# Values estimated by a neural network for real and hypothetical materials (not simulated directly)

We ran an ML model of a dielectric-dependent hybrid+SOC on BiScO3/Ba0.5Pb0.5Zr0.75Hf0.25O3 on BiScO3(001) (remark: this method failed a lab check) and found that its electron barrier from the first layer into the second is 0.31 eV.

When the SrTi0.25Ge0.75O3/LaAl0.5Ga0.5O3 heterojunction grown on SrTiO3(001) is calculated with an ML model of a dielectric-dependent hybrid+SOC (remark: this method failed a lab check), the electron barrier from the first layer into the second is 1.42 eV.